Surrogate-model predictions

Pnma IrSi(010) on P-62m Pd2Si(0001) by ML-predicted r2SCAN+rVV10 → work of interfacial separation 3.15 J/m²
film of RuAl(110) on Ti-terminated Mn5Si3-structured Ti5Si3(10−11) by ML-predicted r2SCAN+rVV10 (remark: this method has passed no lab check, and failed one on pairs that react) → work of separation (WoS) 4.11 J/m²
Y4C5(100) (Pbam) deposited on MnIr(110) (P4/mmm) by ML-predicted r2SCAN+rVV10 → work of interfacial separation 2.42 J/m²
V3B2(110) (P4/mbm) deposited on Mg(10-10) (P63/mmc) by ML-predicted r2SCAN+rVV10 → work of interfacial separation 2.97 J/m²
P63/mmc VP(10-10) on Fm-3m NdS(100) by ML-predicted r2SCAN+rVV10 → work of interfacial separation 1.42 J/m²
ScAl3(111) (Pm-3m) deposited on TmAu(111) (Pm-3m) by ML-predicted r2SCAN+rVV10 → work of interfacial separation 2.34 J/m²
AlAs(111)B (F-43m) deposited on CdAs2(100) (I4122) by ML-predicted r2SCAN+rVV10 → work of interfacial separation 1.21 J/m²
Pm-3m MgAu(110) on P-3m1 MgBe2N2(10-11) by ML-predicted r2SCAN+rVV10 (remark: this method failed a lab check: work of separation) → work of interfacial separation 0.7 J/m²
P63/mmc LaSeF(0001) on P-4m2 AlInP2(100) [zincblende (110)] by ML-predicted r2SCAN+rVV10 → work of interfacial separation 1.02 J/m²
Fm-3m VH2(111) on P63/mmc TaS2(0001) by ML-predicted r2SCAN+rVV10 → work of interfacial separation 1.09 J/m²
In(101) (I4/mmm) deposited on LaCuOSe(100) (P4/nmm) by ML-predicted r2SCAN+rVV10 (remark: this method failed a lab check: work of separation) → work of interfacial separation 0.73 J/m²
MgAu(110) (Pm-3m) deposited on GaSb(110) (F-43m) by ML-predicted r2SCAN+rVV10 (remark: this method failed a lab check: work of separation) → work of interfacial separation 0.98 J/m²
CdZnTe2(112) (P-4m2) [zincblende (110)] deposited on YF3(010) (Pnma) by ML-predicted r2SCAN+rVV10 → work of interfacial separation 0.3 J/m²
Li(110) (Im-3m) deposited on LaTe(100) (Fm-3m) by ML-predicted r2SCAN+rVV10 → work of interfacial separation 0.73 J/m²
BaCO3(001) (Pnma) deposited on GaS(0001) (P63/mmc) by ML-predicted r2SCAN+rVV10 → work of interfacial separation 0.25 J/m²
Cr2AlC(0001) (P63/mmc) deposited on Ag(100) (Fm-3m) by ML-predicted r2SCAN+rVV10 → work of interfacial separation 3.03 J/m²